ML estimates for materials that may not exist (not calculations)

YCeO2Se (P3m1, no. 156) by ML-r²SCAN shifted to the HSE06 gap → Δn(589 nm) 0.033
BaZn2P2O8 (Imma) by ML-r²SCAN shifted to the HSE06 gap → Δn(589 nm) 0.0131